Properties predicted by machine learning for possibly hypothetical materials (not first-principles results)

Formula  Symmetry  Functional  Estimated E_gap [eV]
chromium trihydride  R-3c  ML-HSE06 hybrid DFT  3.1
PbMnSrAs  P4/nmm  ML-HSE06 hybrid DFT  0.0